Estimated by a model fitted to DFT

| Crystal | Method | Remark | Work of separation [J/m²] |
|---|---|---|---|
| cubic Ni(111) on top of cubic ZnTe(110) | ML-r2SCAN+rVV10 | this method failed a lab check: work of separation | 1.6 |
| tetragonal Cu2CdGeSe4(001) on top of orthorhombic PtGeSe(010) | ML-r2SCAN+rVV10 | - | 0.7 |
| hexagonal Mg(10-10) on top of orthorhombic Cu2GeTe3(010) | ML-r2SCAN+rVV10 | - | 0.9 |
| Cmce CoGe2(110) on Pm-3m CoAl(110) | ML-r2SCAN+rVV10 | - | 3.4 |
| tetragonal CuGaSe2(110) on top of tetragonal GeO2(110) | ML-r2SCAN+rVV10 | - | 0.4 |
| rhombohedral PtCoO2(0001) on top of monoclinic NbSb2(10-1) | ML-r2SCAN+rVV10 | - | 3.5 |
| I-4 Ni3P(110) on Fm-3m ErSb(100) | ML-r2SCAN+rVV10 | - | 1.9 |
| hexagonal CaP(10-10) on top of cubic BaO(100) | ML-r2SCAN+rVV10 | - | 0.8 |
| orthorhombic MoGe2(100) on top of cubic CaO(100) | ML-r2SCAN+rVV10 | this method failed a lab check: work of separation | 0.9 |
| orthorhombic PdSi(101) on top of orthorhombic BaH2(100) | ML-r2SCAN+rVV10 | this method failed a lab check: work of separation | 1.5 |
| Pm-3m RuAl(100) on Pm-3m Ti3AlN(110) | ML-r2SCAN+rVV10 | - | 6.9 |
| CuAu(101)–TaN-terminated ε-TaN-type TaN(11−21) interface | ML-r2SCAN+rVV10 | this method has passed no lab check, and failed one on pairs that react | 2.5 |
| cubic Al(110) on top of orthorhombic Sr2Ge(001) | ML-r2SCAN+rVV10 | this method failed a lab check: work of separation | 1.2 |
| rhombohedral Sb(0001) on top of monoclinic TiO(20-1) | ML-r2SCAN+rVV10 | - | 1.1 |
| Os(0001) on VN(001) (rock salt structure) | ML-r2SCAN+rVV10 | this method has passed no lab check, and failed one on pairs that react | 2.8 |
| rhombohedral Sb(0001) on top of hexagonal Li3N(11-20) | ML-r2SCAN+rVV10 | this method failed a lab check: work of separation | 0.8 |
| cubic Cu(100) on top of rhombohedral NaN3(01-12) | ML-r2SCAN+rVV10 | this method failed a lab check: work of separation | 0.6 |
| I4/mcm Nb5Ge3(110) on Pm-3m YMg(100) | ML-r2SCAN+rVV10 | - | 2.7 |
| cubic YbPd(111) on top of rhombohedral Ba2NF(0001) | ML-r2SCAN+rVV10 | this method failed a lab check: work of separation | 1.3 |
| tetragonal CuAl2(110) on top of rhombohedral Zr3O(0001) | ML-r2SCAN+rVV10 | - | 3.4 |
| Pm-3m NbO(110) on Pnma SnS(100) | ML-r2SCAN+rVV10 | this method failed a lab check: work of separation | 0.8 |
| P6/mmm AlB2(0001) on Pm-3m NdCd(110) | ML-r2SCAN+rVV10 | - | 2.8 |
| cubic Cu3Au(111) on top of orthorhombic TiGe2(010) | ML-r2SCAN+rVV10 | - | 2.3 |
| cubic TbAs(100) on top of orthorhombic ZrSi2(010) | ML-r2SCAN+rVV10 | - | 2 |
| TaN(10-10) (P-6m2) on top of cubic Cu(111) | ML-r2SCAN+rVV10 | - | 1.9 |
| cubic SrTl(111) on top of tetragonal KAgO(101) | ML-r2SCAN+rVV10 | this method failed a lab check: work of separation | 0.8 |
| cubic TiRu(100) on top of orthorhombic ZrGe2(010) | ML-r2SCAN+rVV10 | - | 4.3 |
| orthorhombic Ru5Si3(100) on top of orthorhombic SrBi2Ta2O9(100) | ML-r2SCAN+rVV10 | this method failed a lab check: work of separation | 2.1 |
| tetragonal Sn(101) on top of tetragonal FeNi(100) | ML-r2SCAN+rVV10 | - | 2.9 |
| monoclinic Ni5Ge3(100) on top of cubic TbMg(110) | ML-r2SCAN+rVV10 | - | 3.1 |
| cubic YZn(111) on top of trigonal GaPO4(0001) | ML-r2SCAN+rVV10 | this method failed a lab check: work of separation | 3.6 |
| cubic LaTe(100) on top of hexagonal CuAlO2(10-10) | ML-r2SCAN+rVV10 | this method failed a lab check: work of separation | 0.7 |